Machine-learning estimates, not calculations

With ML-estimated r2SCAN+rVV10, we obtain for a film of CuScS2(11-20) on YInO3(10-10) a work of separation of 1.82 J/m². Calculations on Pnma FeB(110) on Fm-3m NaI(100) with ML-estimated r2SCAN+rVV10 (remark: this method failed a lab check: work of separation) yield a work of separation of 0.3 J/m². Calculations on Im-3m Cs(111) on F-43m CuI(111)B with ML-estimated r2SCAN+rVV10 (remark: this method failed a lab check: work of separation) yield a work of separation of 0.85 J/m². With ML-estimated r2SCAN+rVV10, we obtain for a film of Co2MnGa(110) on CaTiO3(001) (remark: this method failed a lab check: work of separation) a work of separation of 1.69 J/m². Calculations on a film of NbB2(10-11) on Na2Se(111) with ML-estimated r2SCAN+rVV10 (remark: this method failed a lab check: work of separation) yield a work of separation of 0.66 J/m². With ML-estimated r2SCAN+rVV10, we obtain for R-3m Sb2Te2Se(0001) on Ibam SiS2(100) a work of separation of 0.14 J/m². With ML-estimated r2SCAN+rVV10, we obtain for Cmcm NbB(001) on P63/mmc Lu(10-10) a work of separation of 3.65 J/m². Calculations on a film of MgB9N(0001) on Te2O5(10-1) with ML-estimated r2SCAN+rVV10 yield a work of separation of 4.43 J/m². With ML-estimated r2SCAN+rVV10, we obtain for a film of Ac(110) on ScRh3(110) a work of separation of 3.83 J/m². With ML-estimated r2SCAN+rVV10, we obtain for a film of Re(0001) on orthorhombic perovskite-structured LaInO3(010) (remark: this method failed a lab check: a work of adhesion's change between two substrates) a work of separation of 2.52 J/m². Calculations on a film of Ti2N(110) on Hf5Te4(110) with ML-estimated r2SCAN+rVV10 yield a work of separation of 2.19 J/m². Calculations on P63/mmc CuS(0001) on Pm-3m PrHg(110) with ML-estimated r2SCAN+rVV10 yield a work of separation of 2.52 J/m². With ML-estimated r2SCAN+rVV10, we obtain for a film of SmRh(111) on YOF(0001) (remark: this method failed a lab check: work of separation) a work of separation of 0.84 J/m². Calculations on a film of TbZn(110) on ZrRu(100) with ML-estimated r2SCAN+rVV10 yield a work of separation of 3.74 J/m². With ML-estimated r2SCAN+rVV10, we obtain for Ir(111) on ZnTiO3(10−14) (ilmenite structure) (remark: this method failed a lab check: a work of adhesion's change between two substrates) a work of separation of 1.44 J/m². With ML-estimated r2SCAN+rVV10, we obtain for a film of Hf5Te4(110) on RbHoO2(0001) (remark: this method failed a lab check: work of separation) a work of separation of 0.21 J/m².